{"compound": "orthorhombic Sr6Sc3In2Mo2N13", "space_group": "Pmn2_1", "method": "ML-r²SCAN", "maximum squared thickness-shear coupling factor [%]": 4.2}